Approximate values from a learned model for known or invented materials

With ML-r2SCAN meta-GGA, we obtain for Nb$_{5}$Cu$_{3}$ [I4/mcm, no. 140] an energy width ΔE of the hyperbolic window of 0.000 eV.

Calculations on SrNi2Br6 [R3] with ML-r²SCAN+rVV10 yield an energy separation between the two lowest conduction bands of 0.07 eV.